Estimates only: a machine-learned model predicted what each named method would give, and no value below is a calculation or measurement. Some random noise has been added.

For Cl on a lattice site adjacent to H on a lattice site (ClGe–HGe) in Ge (germanium), the ML-HSE binding energy (positive if they attract) (between neutral defects) is about 2.7 eV.
Here the E_bind (neutral pair from neutral constituents, isolated defects minus complex) for a W–Ga defect pair (W(i)–Ga(Si)) in silicon (Si) is given by ML-HSE as 1.8 eV.
Entry for one copper atom in an interstitial position attached to a vacancy whose nearest neighbours include three In in Si-I: ML-HSE neutral-interstitial binding energy = 1.68 eV.
Based on ML-HSE, the binding energy of the complex for neutral defects (energy released on pairing) for the Ga_Si–La_Si center in zinc-blende Si0.5Ge0.5 (alloy with ordered site occupancy) is estimated at about 0.3 eV.
Going by ML-HSE, the binding energy of the complex for neutral pair from neutral constituents (isolated defects minus complex) for a pair made of a substitutional Mn atom and a substitutional Cl atom in diamond cubic silicon (Fd-3m, #227) should be about 2.1 eV.
ML-HSE predicts the complex binding energy (neutral pair from neutral constituents, energy released on pairing) for an interstitial Zn atom paired with vanadium at the Ge position in zincblende Si0.5Ge0.5 (an ordered alloy) to be 1.4 eV.
The ML-HSE value of the cluster binding energy (isolated neutral vacancy and dopants minus the neutral cluster) for a single As2C2V defect in diamond cubic Si is 4.8 eV.
Within ML-HSE, the total binding energy (neutral cluster relative to all its separate neutral parts, positive if bound) for a vacancy whose nearest neighbours include one Zn and one Se in diamond-cubic Ge (Fd-3m) comes to about 3.3 eV.
For the incremental interstitial binding energy for interstitial nitrogen attached to a monovacancy with one Te substituted in its first shell in Si (remark: all defects neutral), the ML-HSE value is 3.6 eV.
For the Pt-Li pair (Pt_Ge–Li_i) in zinc-blende SiGe (F-43m, #216, an ordered alloy), we find the ML-HSE pairing energy (positive if bound) for neutral pair from neutral constituents to be 1.4 eV.
Q: What is the ML-HSE cumulative binding energy for a vacancy with two Se and one Al on neighbouring lattice sites in Ge (remark: all defects neutral)? A: about 4.6 eV.
